Machine-learning estimates, not calculations

Cu$_{3}$Sn (001)/CuAu$_{3}$ (100) stack / surrogate r2SCAN+rVV10 / work of separation 2.55 J/m²
SrMg$_{2}$As$_{2}$ (0001)/WSe$_{2}$ (0001) stack / surrogate r2SCAN+rVV10 / work of separation 0.42 J/m²
SrO (100)/B$_{6}$O (01$\bar{1}$2) stack / surrogate r2SCAN+rVV10 / work of separation 1.64 J/m²
BaPdS$_{2}$ (110)/CuAlSe$_{2}$ (101) stack / surrogate r2SCAN+rVV10 / work of separation 0.59 J/m²